At the ML-r²SCAN+rVV10 with HSE06 band edges level, ML zirconium nitride chloride contacted by zirconium ditelluride (remark: this method failed a lab check) shows an n-type Schottky barrier height of 0.40 eV.
According to an ML model of a learned potential, GeSiSe glass (atomic ratio Ge:Si:Se = 26:14:60) has a mass per unit volume of 3.95 g/cm3.
At the ML-r²SCAN+rVV10 level, ZrCuAl (P-6m2) shows a shear modulus of 81 GPa.
According to ML-r²SCAN+rVV10, zinc(0001) bonded to hafnium oxide (100) (polar orthorhombic hafnia type) (remark: this method failed a lab check) has a work of separation (WoS) of 0.53 J m⁻².
According to ML-r²SCAN+rVV10, amorphous Al84Ti16 oxide (remark: a learned potential made the glass) has a formation energy E_f of -3.25 eV/atom.
According to ML-r²SCAN+rVV10, two-layer NbRuS₄ (remark: this method failed a lab check) has an interlayer separation energy of 0.373 J m⁻².
According to ML-r²SCAN+rVV10 with HSE06 band edges, Cmcm Zr3AlN(010) on P63mc InN(10-10) (remark: this method failed a lab check) has an n-type Schottky barrier height of -0.85 eV.
At the ML-DFT (r2SCAN) level, YCo₃P₂ (C2/m) shows a shear modulus of 109 GPa.
According to ML-DFT (r2SCAN), an isolated Ag impurity in Ta (Im-3m) has a dissolution energy from the elemental solute of 1.00 eV.
According to ML-DFT (r2SCAN), a neutral vacant oxygen site in KPaVO₅ (C2/c) (μ_O at the O-rich limit) has a ΔEf of 5.31 eV.
According to ML-DFT (r2SCAN), Gd₆BeI₁₂ (R-3) has a compression modulus of 15.9 GPa.
At the ML-hybrid DFT (HSE06) level, nickel incorporated on the antimony sublattice in Ca₆Sb₂AsP (P2₁/c) (remark: further charges may be stable) shows a (0/−1) level relative to the valence band maximum of 0.89 eV.
At the ML-DFT (r2SCAN) level, Ca₂MnNbO₆ (P1) shows a formation energy of -2.95 eV/atom.
At the ML-hybrid DFT (HSE06) level, CoSb(PO₄)₂ (P2₁/m) shows an estimated Eg of 2.25 eV.
According to ML-DFT (r2SCAN), Ti3Al5GaCoPt (P4/mmm) has a compression modulus of 140 GPa.
According to ML-r²SCAN+rVV10, Tl₂InAs₂S₇ (C2/m) has a me* of 0.79 m0.
According to ML-r²SCAN, averaged at 300 K, over all directions, Cd4MgS5 (I-4) has a mean hole effective mass mh* of 1.11 m0.
At the ML-r²SCAN+rVV10 level, GeAsTeSe glass (atomic ratio Ge:As:Te:Se = 36:9:40:15) (remark: a learned potential made the glass) shows a density (d) of 5.13 g/cm3.
According to ML-r²SCAN+rVV10 with HSE06 band edges, thulium incorporated on the scandium sublattice in BaCuScTe₂Se (Cmcm) (at the chemical potential limit most favorable to the defect) (remark: further charges may be stable) has a formation energy for EF in the middle of the band gap of 0.07 eV.
According to ML-DFT (r2SCAN), Gd₃La₅O₁₂ (P1) has a formation energy of -3.71 eV/atom.
At the ML-r²SCAN+rVV10 with HSE06 band edges level, ML bismuth selenide contacted by arsenic(0001) (remark: this method failed a lab check) shows an n-type Schottky barrier height of -0.67 eV.
At the ML-r²SCAN with HSE06's shift level, amorphous Bi31Se45Te24 (remark: a learned potential made the glass; this method failed a lab check) shows an estimated Tauc gap of 1.11 eV.
At the ML-r²SCAN+rVV10 level, Im-3m Li(110) on P4/nmm SnO(001) (remark: this method failed a lab check) shows a work of interfacial separation of 0.63 J m⁻².
At the ML-DFT (r2SCAN) level, Sc3CoZn (Fmmm) shows an estimated Eg of 0.00 eV.